Estimates for ideal, clean interfaces

At the ML-predicted r²SCAN+rVV10 level, Mo(110) [Im$\bar{3}$m] on CaMoO$_4$(001) [I4$_1$/a] (remark: this method failed a lab check: work of separation) shows a work of separation per unit area of 1.7 J m-2.

According to ML-predicted r²SCAN+rVV10, K$_2$SnCl$_6$(110) [Fm$\bar{3}$m] on Bi$_2$MgO$_6$(110) [P4$_2$/mnm] has a work of separation per unit area of 0.4 J m-2.

According to ML-predicted r²SCAN+rVV10, DyH$_2$(111) [Fm$\bar{3}$m] on K$_3$Bi(0001) [P6$_3$/mmc] (remark: this method failed a lab check: work of separation) has a work of separation per unit area of 0.5 J m-2.

According to ML-predicted r²SCAN+rVV10, SrNbO$_3$(101) [Pnma] on ZrSi$_2$(010) [Cmcm] has a work of separation per unit area of 2.6 J m-2.